Estimates for ideal, clean interfaces

surrogate r²SCAN+rVV10 run on I41md NbP(101) on I4/mcm Ni2B(101) finished: work of separation per unit area = 3.76 J m⁻²
surrogate r²SCAN+rVV10 run on Pmmn RuB2(110) on Fm-3m Pt(110) finished: work of separation per unit area = 4.61 J m⁻²
surrogate r²SCAN+rVV10 run on Pm-3m ErMg(100) on I41/amd Sn(100) finished: work of separation per unit area = 2.43 J m⁻²
surrogate r²SCAN+rVV10 run on Fd-3m HfMo2(110) on Cmcm ZrSi2(010) finished: work of separation per unit area = 4.45 J m⁻²
surrogate r²SCAN+rVV10 run on Os(0001) on ZrC(110) (rock salt structure) (remark: this method has passed no lab check, and failed one on pairs that react) finished: interface separation energy = 4.8 J m⁻²
surrogate r²SCAN+rVV10 run on rhombohedral NiS(101̄1) on fergusonite GdNbO₄(010) (remark: this method failed a lab check: work of separation) finished: work of separation per unit area = 0.59 J m⁻²
surrogate r²SCAN+rVV10 run on hexagonal NbAu₂(101̄0) on tetragonal CuGaS₂(103) (remark: this method failed a lab check: work of separation) finished: work of separation per unit area = 2.82 J m⁻²
surrogate r²SCAN+rVV10 run on cubic CuBr(100) on cubic ZnGa₂O₄(100) finished: work of separation per unit area = 1.15 J m⁻²
surrogate r²SCAN+rVV10 run on hexagonal TiB₂(101̄1) on hexagonal LaZn₅(101̄0) finished: work of separation per unit area = 2.78 J m⁻²
surrogate r²SCAN+rVV10 run on hexagonal NdGa₂(0001) on rhombohedral BiI₃(0001) (remark: this method failed a lab check: work of separation) finished: work of separation per unit area = 1.52 J m⁻²
surrogate r²SCAN+rVV10 run on orthorhombic PtGe(001) on α-B₆O(011̄2) (remark: this method failed a lab check: work of separation) finished: work of separation per unit area = 2.29 J m⁻²
surrogate r²SCAN+rVV10 run on tetragonal TiAl(001) on hexagonal Ti(101̄1) finished: work of separation per unit area = 4.51 J m⁻²
surrogate r²SCAN+rVV10 run on tetragonal MnIr(112) on α-B₆O(011̄2) (remark: this method failed a lab check: work of separation) finished: work of separation per unit area = 3.25 J m⁻²
surrogate r²SCAN+rVV10 run on I41/amd Sn(101) on P21/c MoO2(100) finished: work of separation per unit area = 0.84 J m⁻²
surrogate r²SCAN+rVV10 run on Cmcm BaPd(010) on Pm-3m TmTl(111) finished: work of separation per unit area = 1.32 J m⁻²
surrogate r²SCAN+rVV10 run on Ni(111) on top of WO₃(1̄01) (monoclinic tungsten trioxide structure) (remark: this method failed a lab check: a work of adhesion's change between two substrates) finished: interface separation energy = 1.01 J m⁻²